Task: estimate the ML-r²SCAN result for Mg$_{3}$PN [P4/mbm, No. 127].
Answer: m$_{e}$* 0.36 m0

Q: What does ML-r²SCAN+rVV10, without spin-orbit coupling, over all directions give for GdInO3 [P63cm]?
A: The m$_{e}$* is 0.39 m0.